Values estimated by a neural network for real and hypothetical materials (not first-principles results):

crystal	symmetry	case	method	remark	result
Mn5TeCl9	P21212	-	ML-G0W0 with spin-orbit coupling	-	predicted band-gap energy 2.64 eV
orthorhombic Mn5Sn (010) surface	Cmcm	-	ML-RPBE	-	RPBE-calculated nitrogen adsorption energy ΔE_N* -1.49 eV
H4C3SN2O	Cc	-	ML-DFT (r2SCAN)	-	electronic contribution to the dielectric constant from r2SCAN 3.12
V2NiCu	P4/mmm	-	ML-DFT (r2SCAN)	-	ωp 4.71 eV
trigonal MgTiPd2Al2 (0001) surface	P-3m1	-	ML-DFT (r2SCAN)	-	CO adsorption energy (r2SCAN) -1.14 eV
monoclinic CoWBO6	C2	-	ML-r2SCAN+U	-	formation energy -1.95 eV/atom
solid solution of ruthenium in aluminum at a temperature of 700 K	-	-	ML-DFT (r2SCAN)	-	free energy of solute segregation to grain boundaries -0.48 eV
amorphous (TiO2)0.571(Y2O3)0.242(ZrO2)0.186	-	-	ML-r2SCAN+rVV10	a learned potential made the glass	modulus of elasticity 124 GPa
Fm-3m NaH(100) on Fm-3m ScS(100)	-	-	ML-r2SCAN+rVV10	this method failed a lab check	separation work 0.55 J/m2
monolayer Bi2Se3 on TaN(100)	-	-	ML-r2SCAN+rVV10 with HSE06 band edges	this method failed a lab check	n-type Schottky barrier -0.76 eV
orthorhombic Sc2Al9GaN12	Pmn21	-	ML-r2SCAN+rVV10	-	electron effective mass 0.97 m_e
amorphous Al12Sb4Te26S58 (at.%)	-	-	ML-r2SCAN+rVV10	a learned potential made the glass	gravimetric density 3.66 g/cm^3
orthorhombic Mg3In6Si6Sn16	Cmcm	-	ML-DFT (r2SCAN)	-	G 21.3 GPa
monoclinic EuHf6InP2Pt2	P2	-	ML-DFT (r2SCAN)	-	bulk elastic modulus 130 GPa
MgFeO2	P21/c	(001) surface	ML-r2SCAN+U	-	surface formation energy 1.05 J/m2
orthorhombic BaMg4Cd2	Pca21	-	ML-DFT (r2SCAN)	-	G 15.3 GPa
orthorhombic ZrW2C3	Immm	neutral C vacancy, C-rich growth conditions	ML-DFT (r2SCAN)	-	energy of formation -0.13 eV
tetragonal K14Rb2Cu3Ni21S32	P-4m2	-	ML-r2SCAN+rVV10	-	predicted band-gap energy 0.00 eV
ZrZn on an α-Ga2O3(11-20) substrate	-	-	ML-r2SCAN with HSE06 band edges	this method failed a lab check	n-type Schottky barrier 0.27 eV
rhombohedral La9Ag3Sn3Se23 (01-15) surface	R3	-	ML-BEEF-vdW, on RPBE's structures	-	O adsorption energy (BEEF-vdW) 0.38 eV
monoclinic Ba2MgAsP	C2/m	-	ML-DFT (r2SCAN)	-	static εr 17.9
orthorhombic CdIn2GeN4	Pmn21	-	ML-DFT (r2SCAN)	-	static εr 12.5
cubic ZnS	Fm-3m	diffusion of interstitial S, path: the easiest	ML-r2SCAN on a learned potential's paths	-	migration energy 0.30 eV
trigonal CsAgZrF6	P312	-	ML-DFT (r2SCAN)	-	electron effective mass 0.73 m_e